{"formula": "Ru(112̄0)–monolayer PbI₂ interface", "xc": "ML-r2SCAN+rVV10", "unrelaxed work of separation W_sep [J/m²]": 1.76}
{"formula": "SiB6CP6", "sg": "P-1", "xc": "ML-r2SCAN", "remark": "without LO-TO splitting", "top zone-centre optical mode [cm^-1]": 902}
{"formula": "fcc Ga", "case": "Pt at infinite dilution", "xc": "ML-r2SCAN", "solution energy referenced to the solute's elemental chemical potential [eV]": -1.13}
{"formula": "Bi₂Te₂S", "sg": "R3̄m, no. 166", "case": "T = 300 K", "xc": "ML-r2SCAN+rVV10", "lattice thermal conductivity without isotope scattering [W/(m·K)]": 2.05}